A fitted model's guesses (not simulated directly):

ML-r2SCAN run on LiLa3CdO6 [R-3c, no. 167] finished: bulk modulus = 114 GPa
ML-r2SCAN run on Te-Ta-As glass (21 at.% Ta and 20 at.% As, balance Te) (remark: a learned potential made the glass) finished: static dielectric constant = 23
ML-r²SCAN+rVV10 run on CaTiP6O14 [P21/m] finished: energy of formation = -2.4 eV per atom
ML-r2SCAN run on Ag2Ge4Ga [Cmmm, no. 65] finished: plasma frequency = 5.1 eV